monoclinic CsSbN₂ (P2/m, No. 10) by ML-r²SCAN → CBM effective mass 0.31 m₀